Machine-learning estimates, not calculations

{"compound": "CaPtO3(110) (Cmcm) on a bismuth selenide (0001) (R-3m) substrate", "method": "estimated r²SCAN+rVV10", "work of separation per unit area [J/m2]": 0.44}